# Output of a DFT surrogate for known or invented materials

[ML-r²SCAN] amorphous Al24Ge76 (remark: a learned potential made the glass): static relative permittivity εr = 19.0
[ML-r²SCAN] amorphous Ti0.53Zn0.32Nb0.15O1.755 (remark: a learned potential made the glass): static relative permittivity εr = 25.5
[ML-r²SCAN] amorphous Ga28In25Hf25Sn22 oxide (remark: a learned potential made the glass): static relative permittivity εr = 15.2
[ML-r²SCAN] amorphous Sn0.73Ga0.18Zn0.09O1.82 (remark: a learned potential made the glass): static relative permittivity εr = 14.2
[ML-r²SCAN] amorphous Nb0.85Hf0.15O2.425 (remark: a learned potential made the glass): static relative permittivity εr = 22.3
[ML-r²SCAN] amorphous Si0.52Sr0.48OxNy (N/(N+O) = 0.19) (remark: a learned potential made the glass): static relative permittivity εr = 10.1
[ML-r²SCAN] amorphous La0.8Si0.13Hf0.07O1.6 (remark: a learned potential made the glass): static relative permittivity εr = 23.4
[ML-r²SCAN] amorphous Mn58La42 oxide (remark: a learned potential made the glass): static relative permittivity εr = 16.9
[ML-r²SCAN] amorphous Zn0.43Si0.27W0.18Ge0.12O1.75 (remark: a learned potential made the glass): static relative permittivity εr = 8.6
[ML-r²SCAN] amorphous K33Se59Te8 (remark: a learned potential made the glass): static relative permittivity εr = 12.4
[ML-r²SCAN] amorphous Te0.45Hf0.28La0.21Si0.06O1.895 (remark: a learned potential made the glass): static relative permittivity εr = 17.0
[ML-r²SCAN] amorphous La41Zr38Ta21 oxide (remark: a learned potential made the glass): static relative permittivity εr = 23.3